Estimates from a network trained on simulations

When Sr5Si2N6 in C2/c is calculated with ML-DFT (r2SCAN), the ion-clamped dielectric constant (r²SCAN) is 5.0. When TbBi2O4Br in C2/c is calculated with ML-DFT (r2SCAN), the hole effective mass mh* is 1.3 m_0. We ran ML-HSE06 on a learned potential's paths on cobalt interstitial migration in monoclinic Sr2CoScO5 in P21 (ion charge: 1, path: the easiest) and found that its migration energy is 0.8 eV. When cubic CdSe (110) contacted by cubic Sc3InN (100), coincidence cell 3 is calculated with ML-r²SCAN+rVV10 with HSE06 band edges (remark: this method failed a lab check), the n-type Schottky barrier height is -0.3 eV. When zirconium interstitial migration in rhombohedral ZrCN2 in R-3m (ion charge: 2, path: the easiest) is calculated with ML-r²SCAN on a learned potential's paths, the migration energy is 1.6 eV. When the (10-10) surface of Mg2SnO4 in P-62m is calculated with ML-DFT (r2SCAN), the ionization potential (IP) is 6.5 eV. When monoclinic Rb2(SH)I in P21/m is calculated with ML-r²SCAN+rVV10, the CBM effective mass is 0.4 m_0. We ran ML-DFT (r2SCAN) on orthorhombic Eu3ScAlSb4 in Pnnm and found that its E_form is -1.1 eV atom⁻¹. We ran ML-r²SCAN+rVV10 on C6H10N4 in P21/c and found that its hole effective mass mh* is 4 m_0. We ran ML-PBEsol+U, on the structure from r²SCAN on cubic Y3W2P3N12 in Ia-3d and found that its ion-clamped dielectric constant is 10. We ran ML-r²SCAN+rVV10 with HSE06 band edges on rhombohedral ScCl3 (0001) contacted by tetragonal TaO2 (101) (remark: this method failed a lab check) and found that its n-type Schottky barrier height is 0.5 eV. When CaGe deposited on InP (100) is calculated with ML-r²SCAN with HSE06 band edges (remark: this method failed a lab check), the n-type Schottky barrier height is 0.0 eV. When N on O's site in CaLa2O4 in C2/m (in the growth that favours it most) is calculated with ML-r²SCAN with HSE06 band edges (remark: further charges may be stable), the formation energy ΔEf with the Fermi level at the center of the bandgap is 1.4 eV. We ran ML-hybrid DFT (HSE06) on hafnium at the copper position in tetragonal barium copper sulfur fluoride in P4/nmm (remark: further charges may be stable) and found that its transition level ε(1+/0) measured from the VBM is 1.9 eV. We ran ML-DFT (r2SCAN) on orthorhombic Al2Si (011) in Imma and found that its surface formation energy is 0.8 J/m^2. We ran ML-DFT (r2SCAN) on a dilute Ni solute in Zn in I4/mmm and found that its heat of solution ΔH_sol from the pure element is -0.2 eV. When tetragonal TmMn4Al2Ge2Au2 in I4/mmm is calculated with ML-DFT (r2SCAN), the B0 is 95 GPa. We ran ML-DFT (r2SCAN) on tetragonal LaCu2GaAl (001) in P4mm and found that its vacuum work function is 2.5 eV. We ran ML-r²SCAN+rVV10 on monoclinic ordered Cs0.5Na1.5LiSb in P21 and found that its average LTC at 300 K excluding isotope scattering, from r2SCAN Boltzmann transport calculations is 0.8 W m-1 K-1. We ran ML-r²SCAN+U on monoclinic Cs4Rb2Ti2O7 in P21/c and found that its B0 is 32 GPa. When amorphous Sn76P13Y11 oxynitride with 20% N is calculated with ML-r²SCAN with HSE06's shift (remark: a learned potential made the glass; this method failed a lab check), the predicted optical band gap (Tauc) is 2.6 eV. We ran ML-r²SCAN+U on BaCu7Mo8O32 in C2 and found that its B0 is 71 GPa. We ran ML-r²SCAN+rVV10 with HSE06 band edges on InSe monolayer contacted by Rh (100) (remark: this method failed a lab check) and found that its n-type Schottky barrier height is 0.7 eV. When a-Si33Sb9Te42Se16 is calculated with an ML model of a learned potential, the mass density (ρ) is 4.1 g cm⁻³.